Machine-learning estimates, not calculations

[ML-HSE06] monoclinic hafnium oxide, N_{i}–Lu_{Hf} complex (remark: shallow levels aren't counted): transition level above valence band (-1/-2) = 2.87 eV